Approximate values: calculated results with some random noise added.

With the approximate HSE06 functional, the complex binding energy (neutral pair from neutral constituents, positive = bound) for Zr on Al's site next to a vacancy of Al in wurtzite AlN (P63mc) (remark: v_Al can rearrange into a lower defect) works out to about 3.63 eV.
For diffusion of interstitial Co in 4H-SiC (P63mc, q = +1, unpaired electrons: 2), the approximate r²SCAN migration energy for two-dimensional diffusion in the (0 0 1) plane is about 1.57 eV.
Here the ΦBn for the Ca/AlSb(001) metal-semiconductor junction (remark: this method failed a lab check: a barrier's change between two contacts on one III–V crystal; this method failed a lab check: a barrier's change between two nitrides or other such compounds on Si or Ge) is given by approximate r²SCAN with HSE06 band edges as 0.91 eV.
Our approximate r²SCAN estimate of the (-2/-1) thermodynamic transition level above the valence band edge for the (Ti_Si + Mg_Si) complex in 4H-SiC (P63mc) is about 0.81 eV.
For diffusion of interstitial Mn in rutile GeO2 (P42/mnm, q = +1, unpaired electrons: 4) (remark: At the lowest form or the saddle a carrier is only weakly bound, and spreads over much of the supercell), we find the approximate r²SCAN migration energy (Em) parallel to [0 0 1] to be 0.70 eV.
For C on O's site next to C on O's site in monoclinic HfO2 (P21/c) (remark: a level of C_O–C_O may be missing), the (-4/-2) thermodynamic transition level below the conduction band edge expected from approximate HSE06 is 1.24 eV.
Entry for the (H_i + Mg_Al) complex in w-AlN: approximate HSE06 complex binding energy (Mg_Al⁻¹ + H_i⁻¹ ⇌ (Mg_Al-H_i)⁻², positive = bound) = about -0.1 eV.
Approximate HSE06 puts the 3D migration barrier for diffusion of interstitial Ar in bixbyite In2O3 (Ia-3, q = 0) at 2.2 eV.
Note on C on O's site next to Sn on Hf's site in monoclinic HfO2 (P21/c): metastable (+3/+4) thermodynamic transition level above the valence band edge with approximate HSE06 is about 3.26 eV.
